crystal	space group	functional	ionization potential (IP) [eV]
Ga23 N5 O27(1-11) surface	P1, triclinic	ML-r2SCAN	6.54